Crystal	Symmetry	Case	Theory	Remark	Result
monoclinic Li2Np3Te4S2	Cm, No. 8	-	ML-DFT-r2SCAN	-	heat of formation with spin-orbit effects included -1.47 eV atom⁻¹
glassy zinc tungsten tantalum aluminum oxide (Zn0.49W0.39Ta0.08Al0.04O1.92)	-	-	ML-r2SCAN with HSE06's shift	a learned potential made the glass; this method failed a lab check	n (λ = 633 nm) 1.939
rhombohedral Mg3SbP	R-3, No. 148	-	ML-r2SCAN+rVV10 and r2SCAN	-	binding energy E_pol of a hole polaron 27.1 meV
RuAl (110)/Sn-terminated Ti2SnC (0001) (211 MAX type)	-	-	ML-r2SCAN+rVV10	this method failed a lab check	work of adhesion (capped at twice the metal surface energy) 3.08 J m⁻²
orthorhombic CuInHfS4	Imma, No. 74	-	ML-DFT-r2SCAN	-	r²SCAN energy gap without spin-orbit interaction 0.52 eV
Y4InZnZr2	P-3m1	-	ML-DFT-r2SCAN	-	absorptive part of the interband relative permittivity at 3 eV 12.3
monoclinic Sc7Ta6Ru14C12	Cc, No. 9	-	ML-DFT-r2SCAN	-	cell volume per atom 12.8 Å³/atom
hexagonal CoAl6Bi2	P-62m, No. 189	-	ML-r2SCAN+rVV10	-	heat of formation with spin-orbit effects included 0.04 eV atom⁻¹
hexagonal Zr4InSnC2	P-6m2, No. 187	-	ML-DFT-r2SCAN	-	absorptive part of the interband relative permittivity at 5 eV 10.4
tetragonal C28H32ClCuAs8S4	I-4, No. 82	-	ML-DFT-r2SCAN	-	r²SCAN energy gap without spin-orbit interaction 2.13 eV
Ni2InSn2	P63/mmc	-	ML-DFT-r2SCAN	-	optical reflectivity R at 550 nm 58.4 %
monoclinic GeSi2H4	P2_1/c, No. 14	-	ML-DFT-r2SCAN	-	predicted derivative of the smallest direct gap with respect to ln V 1.50 eV
Ca2AlCu2Si3Rh4	P-4m2	-	ML-DFT-r2SCAN	-	absorptive part of the interband relative permittivity at 5 eV 5.57
ZnTiO3	C2/m	-	ML-r2SCAN+U	-	conduction-band effective mass along c 3.4 m0
CsNaCaS2	Cmmm	-	ML-r2SCAN+SOC	-	valence-band spin splitting 0.00 meV
trigonal SrNb2O6 (strontium metaniobate)	P-31m, No. 162	missing O atom (v_O)	ML-r2SCAN, against HSE06's band edges	-	deepest defect transition level, from the nearer of the VBM and CBM 1.65 eV